ML-DFT (r2SCAN) predicts that Ba₂PdSn(113) surface (space group P2₁/m) has an E_surf of 0.50 J m-2.
ML-DFT (r2SCAN) predicts that Al₃VPd₂(101) surface (space group Fmm2) has an E_surf of 1.64 J m-2.